Estimates only: a machine-learned model predicted what each named method would give, and no value below is a calculation or measurement. Some random noise has been added.

With estimated HSE06 hybrid DFT, the binding energy of the complex for neutral pair from neutral constituents (energy cost of separating the pair) for the complex formed by substitutional tantalum on the silicon site and the boron interstitial in zincblende Si$_{0.5}$Ge$_{0.5}$ (F$\bar{4}$3m, modeled as an ordered alloy) is 2.2 eV.
The predicted pairing energy for neutral pair from neutral constituents (isolated defects minus complex) for Y on Ge's site next to interstitial Fe in diamond-cubic Ge (Fd-3m), using estimated HSE06 hybrid DFT, is 2.0 eV.
With the estimated HSE06 hybrid DFT functional, the binding energy (positive if they attract) (between neutral defects) for a Fe interstitial paired with Co incorporated on the Si sublattice in zinc-blende Si<sub>0.5</sub>Ge<sub>0.5</sub> (F-43m, modeled as an ordered alloy) works out to 1.82 eV.
The estimated HSE06 hybrid DFT data give the sequential binding energy (energy with which the preformed neutral cluster holds one further neutral interstitial) for interstitial Cr attached to a complex of one vacancy and one Sn on adjoining lattice sites in diamond-cubic Ge (Fd-3m) as 2.4 eV.
Q: What is the estimated HSE06 hybrid DFT vacancy-dopant cluster binding energy (amount by which the neutral cluster lies below all its isolated neutral parts) for a vacancy with three Bi and one Ga on neighbouring lattice sites in diamond cubic Si (Fd-3m)? A: 7.1 eV.
The value we adopt for the estimated HSE06 hybrid DFT binding energy (positive if they attract) (between neutral defects) of a substitutional N atom neighboring Cl at an interstitial site in diamond-cubic germanium (Fd-3m) is about 2.14 eV.
